Machine-learning estimates, not calculations

When interstitial Ni next to interstitial vanadium (V, which isn't a vacancy) in wurtzite AlN (space group P63mc) is calculated with ML-HSE, the pairing energy for neutral pair from neutral constituents (energy released on pairing) is 0.76 eV.
We ran ML-HSE06 on one Mg atom in place of a host Hf atom directly beside a single Na interstitial in monoclinic HfO2 (space group P21/c) and found that its reaction energy gain for Mg_Hf(-2) + Na_i(+1) → Mg_Hf–Na_i(-1) is 1.23 eV.
We ran ML-predicted HSE06 on the nearest-neighbour pair of Ca substituting for Sn and a single C atom replacing O in rutile SnO2 and found that its binding energy associated with C_O(+2) + Ca_Sn(-2) → C_O–Ca_Sn(0) is 2.34 eV.
When a F interstitial beside a Cl_Si substitution in 4H-SiC is calculated with ML-estimated HSE06, the binding energy (positive if they attract) (Cl_Si(+1) + F_i(-1) → Cl_Si–F_i(0)) is 1.69 eV.
When an extra C atom between lattice sites adjacent to one P atom in place of a host Si atom in silicon is calculated with surrogate HSE06, the association energy for P_Si(+1) + C_i(-1) → P_Si–C_i(0) is 0.86 eV.
When the I_O-Y_Si complex in Si2N2O (space group Cmc21) is calculated with ML-estimated HSE06, the binding energy (positive if they attract) (I_O(-1) + Y_Si(-1) → I_O–Y_Si(-2)) is 0.1 eV.
We ran estimated HSE06 on Ti occupying one In site adjacent to the Ca-on-In substitution in bixbyite In2O3 and found that its binding energy evaluated at the conduction band's bottom is 0.57 eV.
We ran surrogate HSE06 on the nearest-neighbour pair of the F interstitial and Ta at a site normally held by In in cubic InP (space group F-43m) and found that its binding energy at E_F = mid-gap is 0.84 eV.
When Ba occupying one Zr site directly beside a single P atom replacing O in HfZrO4 (space group Pc) (an ordered alloy) is calculated with ML-HSE06, the complex binding energy for total charge +3 is 2.97 eV.
We ran estimated HSE06 on the F_O substitutional defect next to a single Y atom replacing Ga in β-Ga2O3 (space group C2/m) and found that its binding energy (positive if they attract) (F_O(+1) + Y_Ga(0) → F_O–Y_Ga(+1)) is 0.16 eV.
When a Cu atom occupying a Ga site paired with a Cr_i interstitial in wurtzite GaN is calculated with ML-predicted HSE06, the binding energy when E_F lies at mid-gap is 2.87 eV.
When the nearest-neighbour configuration of In on the La sublattice and one Ge atom in place of a host La atom in hexagonal La2O3 is calculated with surrogate HSE06, the binding energy associated with Ge_La(-1) + In_La(0) → Ge_La–In_La(-1) is 0.23 eV.
When the Si_Ge-C_i complex in rutile GeO2 is calculated with ML-estimated HSE06, the binding energy of the complex formed via Si_Ge(0) + C_i(+4) → Si_Ge–C_i(+4) is 0.43 eV.
When the nearest-neighbour configuration of a single P atom replacing As and one Be atom in an interstitial position in zinc-blende GaAs is calculated with ML-HSE06, the complex binding energy with E_F at mid-gap is 0.01 eV.
When the C_O-Ti_Mg complex in rock-salt MgO is calculated with ML-estimated HSE06, the binding energy (positive if they attract) (Fermi level at the conduction band's bottom) is 0.63 eV.
When the F_S-Fe_i pair in 2H-MoS2 (space group P63/mmc) is calculated with estimated HSE06, the binding energy, neutral complex from neutral partners is 0.9 eV.
When a complex of a La atom occupying a Hf site and a vacancy on the O site in HfSiO4 (space group I41/amd) is calculated with estimated HSE06, the binding energy (positive if they attract) (between neutral defects) is 3.58 eV.
When a V_O vacancy beside substitutional beryllium on the zirconium sublattice in monoclinic ZrO2 (space group P21/c) is calculated with ML-HSE06, the binding energy (positive if they attract) (Be_Zr(0) + v_O(+2) → Be_Zr–v_O(+2)) is 1.55 eV.
We ran ML-predicted HSE06 on substitutional titanium on the oxygen sublattice beside a chlorine atom occupying an oxygen site in anatase (TiO2) and found that its energy lowering upon pairing, Cl_O(+1) + Ti_O(-1) → Cl_O–Ti_O(0) is 0.37 eV.
We ran estimated HSE06 on F at a N site paired with an In atom occupying a B site in bulk hexagonal BN and found that its defect-pair binding energy for F_N(0) + In_B(-1) → F_N–In_B(-1) is 3.82 eV.
When the nearest-neighbour configuration of In substituting for Ca and Ge substituting for Ca in CaF2 (space group Fm-3m) is calculated with ML-HSE06, the binding energy of the -2 complex is 0.89 eV.
When a nearest-neighbor pair of a N_Se substitution and a Fe_W substitution in 2H-WSe2 is calculated with surrogate HSE06, the binding energy in the neutral charge state is 0.11 eV.
When a complex of a P atom occupying an O site and a Sr_Si substitution in quartz (SiO2) (space group P3221) is calculated with surrogate HSE06, the binding energy for all-neutral constituents is 5.25 eV.
We ran estimated HSE06 on Se on O's site next to Ti on Al's site in α-Al2O3 and found that its complex binding energy with E_F at mid-gap is 0.41 eV.